MnNaSi2O6 (C2/c, monoclinic) / ML-r2SCAN+U and HSE06 / static dielectric constant ε0: 8
RbSbO2 (P-1, triclinic) / ML-DFT (r2SCAN) / static dielectric constant ε0: 10
Sr2CuF6 (strontium copper fluoride) (Cmce, orthorhombic) / ML-r2SCAN and HSE06 / static dielectric constant ε0: 7
Fr2RbVF6 (francium rubidium vanadium fluoride) (P2/c, monoclinic) / ML-PBEsol+U / static dielectric constant ε0: 9
SrTm2O4 (Pnma) / ML-DFT (r2SCAN) / static dielectric constant ε0: 17
HfTaN3 (hafnium tantalum nitride) (C2/c, monoclinic) / ML-DFT (r2SCAN) / static dielectric constant ε0: 37
Ce2TeO5 (P212121) / ML-DFT (r2SCAN) / static dielectric constant ε0: 19
Zn4Sr6B5H5N10 (P21, monoclinic) / ML-DFT (r2SCAN) / static dielectric constant ε0: 11
Hf7Sn8SiO32 (Fmmm) / ML-DFT (r2SCAN) / static dielectric constant ε0: 17
Fe3ScK6Fr3O9 (P-1, triclinic) / ML-r2SCAN+U and HSE06 / static dielectric constant ε0: 11
ordered LuYGa0.25Al1.75O6 (P-1, triclinic) / ML-hybrid DFT (HSE06) / static dielectric constant ε0: 18
ordered Na3Sr0.5Ca0.5Mg2P3O12 (R-3, rhombohedral) / ML-r2SCAN+U, with HSE06's ε∞ / static dielectric constant ε0: 10
MgBeTe2 (magnesium beryllium telluride) (I-42d, tetragonal) / ML-HSEsol / static dielectric constant ε0: 8
K2MgV4O12 (potassium magnesium vanadium oxide) (P4/mmm, tetragonal) / ML-DFT (r2SCAN) / static dielectric constant ε0: 8
Sc2AgCuO4 (P-6m2) / ML-DFT (r2SCAN) / static dielectric constant ε0: 12
LiClO3 (Pnma, orthorhombic) / ML-DFT (r2SCAN) / static dielectric constant ε0: 7
Pa9TaTl3ZnO28 (P1) / ML-r2SCAN+U, with HSE06's ε∞ / static dielectric constant ε0: 29
FrZnF3 (francium zinc fluoride) (Pm-3m, cubic) / ML-DFT (r2SCAN) / static dielectric constant ε0: 10
Fr(NH3)2NH2 (C2221) / ML-DFT (r2SCAN) / static dielectric constant ε0: 7
Fe4Ge3Pb3O12 (C2/m, monoclinic) / ML-r2SCAN+U and HSE06 / static dielectric constant ε0: 20
Cu2ZnSiCdS3 (Iba2) / ML-DFT (r2SCAN) / static dielectric constant ε0: 12
RaSc(BO3)F2 (P-62c) / ML-DFT (r2SCAN) / static dielectric constant ε0: 11
CsAgTcF6 (cesium silver technetium fluoride) (P-31c, trigonal) / ML-r2SCAN+U and PBEsol+U / static dielectric constant ε0: 5.8
Sr7Co6SnO19 (P21212) / ML-r2SCAN+U and HSE06 / static dielectric constant ε0: 22